Task: estimate the ML-r²SCAN+rVV10 result for bilayer MnAs2Te4 (remark: this method failed a lab check).
Answer: work of adhesion (Wad) 0.332 J m-2

Q: What does ML-r²SCAN+rVV10 give for bilayer ZnIn2Te4 (remark: this method failed a lab check)?
A: The work of adhesion (Wad) is 0.282 J m-2.

Q: What does ML-r²SCAN+rVV10 give for bilayer SnPS3 (remark: this method failed a lab check)?
A: The work of adhesion (Wad) is 0.241 J m-2.

Task: estimate the ML-r²SCAN+rVV10 result for the Nb3Te2 bilayer (remark: this method failed a lab check).
Answer: work of adhesion (Wad) 0.446 J m-2